Machine-learning estimates for materials that may not exist:

When triclinic HZO(001) [baddeleyite (001)] covered by rhombohedral aluminum fluoride (01-12) is calculated with ML-r2SCAN+rVV10, the dipole-induced potential shift at the interface is 2.02 eV.
When CsBeAs (Pnna) is calculated with ML-r2SCAN meta-GGA, the maximum ωLO(Γ) is 675 cm⁻¹.
When LaZrC2 (lanthanum zirconium carbide) (#166) is calculated with ML-r2SCAN meta-GGA, the C33 is 266 GPa.
When BaW3O10 (barium tungsten oxide) (#14) is calculated with ML-HSE06 hybrid DFT, the linear birefringence is 0.182.